| formula | symmetry | system | functional | remark | result |
|---|---|---|---|---|---|
| KNaTi₂Bi₂Pt₂O₁₂ | P1̄, #2 | - | ML-HSE06 | - | predicted band gap with spin-orbit coupling 2.44 eV |
| Eu5(BO3)3F | Cmmm | - | ML-r²SCAN | - | widest phonon gap 266 cm-1 |
| PdAg₃ | P2₁, #4 | - | ML-r²SCAN+rVV10 | - | elastic constant (C11) 178 GPa |
| KCdSc₂F₉ | C222₁, #20 | - | ML-r²SCAN with spin–orbit coupling | - | r2SCAN gap with the coupling 6.35 eV |
| NiTiTaO6 | P42nm | - | ML-r²SCAN+U and HSE06 | - | highest polar longitudinal frequency 830 cm-1 |
| Sr2MgPt7P3 | Immm | - | ML-r²SCAN | - | Young's modulus 138 GPa |
| CrPd₉Zn₂ | P4/mmm, #123 | - | ML-r²SCAN | - | lead of parallel spins over the best other order -52 meV per magnetic atom |
| ZrCr₄Al₈ | I4/mmm, #139 | - | ML-r²SCAN | - | log moment slope with log volume 1.33 |
| CaPt₃Bi | P4/nmm, #129 | - | ML-r²SCAN | probably metallic, and in good metals electrons carry most of the heat | minimum lattice thermal conductivity 0.488 W/(m K) |
| Mn₃V₂O₅ | R3̄m, #166 | - | ML-r²SCAN+U | - | predicted least direct gap 1.60 eV |
| Ca₆Co(BN₂)₂N₃ | P2₁2₁2, #18 | - | ML-r²SCAN and PBEsol+U | - | largest thickness coupling k2 1.37 % |
| Er₂TmCo₃Si₃SnC | C2, #5 | - | ML-r²SCAN | - | universal anisotropy index 0.269 |
| HfPt6V | P4/mmm | - | ML-r²SCAN | - | Debye temperature 317 K |
| Nb₄Cs₂CN | P3̄m1, #164 | - | ML-r²SCAN | - | interband ε2 (3 eV) 10.6 |
| TbY₂Ni₄Zn₂ | C2/m, #12 | - | ML-r²SCAN | - | elastic constant (C44) 40.3 GPa |
| Sr₅Lu₂Nb₂NiO₁₄ | Pnma, #62 | temp. 300 K | ML-r²SCAN | - | lattice thermal diffusivity 0.93 mm²/s |